Crystal  Method  Remark  Estimated optical gap E$_{opt}$ from Tauc extrapolation [eV]
(ZrO$_2$)$_{0.621}$(La$_2$O$_3$)$_{0.13}$(HfO$_2$)$_{0.249}$ glass  ML-r2SCAN with HSE06's shift  a learned potential made the glass; this method failed a lab check  5.22
Ta$_{31}$Te$_{38}$Se$_{31}$ glass (at.%)  ML-r2SCAN with HSE06's shift  a learned potential made the glass; this method failed a lab check  1.49
(SiO$_2$)$_{0.674}$(ZnO)$_{0.257}$(La$_2$O$_3$)$_{0.07}$ glass  ML-r2SCAN with HSE06's shift  a learned potential made the glass; this method failed a lab check  5.86
(La$_2$O$_3$)$_{0.942}$(TeO$_2$)$_{0.058}$ glass  ML-r2SCAN with HSE06's shift  a learned potential made the glass; this method failed a lab check  4.50